Crystal	Functional	Remark	Ideal work of separation [J/m²]
Pt(001) on TaN-ended Ta2N(10−11) (ε-Fe2N structure)	ML-r²SCAN+rVV10	this method failed a lab check	4.1
Ag(111) on a Bi₂O₃(1̄01) substrate	ML-r²SCAN+rVV10	this method failed a lab check	0.6
Cu(111) on SrO(001) (rock salt structure)	ML-r²SCAN+rVV10	this method failed a lab check	0.9
Cu₃Au(111) on a Zr-terminated Zr₂SnC(0001) substrate	ML-r²SCAN+rVV10	this method failed a lab check	3.9
Au(111) on a W-terminated W₂B(001) substrate	ML-r²SCAN+rVV10	this method failed a lab check	4.0
Sr(111) on B-ended HfB2(0001) (aluminium diboride structure)	ML-r²SCAN+rVV10	this method failed a lab check	3.4
AgMg(110) on an AlF₃(101̄0) substrate	ML-r²SCAN+rVV10	this method failed a lab check	0.5
Zr(0001) on a W₂C(111) substrate	ML-r²SCAN+rVV10	this method failed a lab check	4.4
Sr(111) on GeO2(100) (rutile structure)	ML-r²SCAN+rVV10	this method failed a lab check	2.5
Re(0001) on a KBr(001) substrate	ML-r²SCAN+rVV10	this method failed a lab check	0.5
Al(001) on a MgTiO₃(0001) substrate	ML-r²SCAN+rVV10	this method failed a lab check	0.9
Ta(110) on a quartz-type GeO₂(0001) substrate	ML-r²SCAN+rVV10	this method failed a lab check	3.1